Estimated by a model fitted to DFT

The sulfur–chlorine complex (S_C–Cl_C) in 4H-carborundum was studied in ML-HSE06, where its binding energy Eb (positive means attraction) for (Cl_C-S_C)× from Cl_C× + S_C× equals 0.72 eV.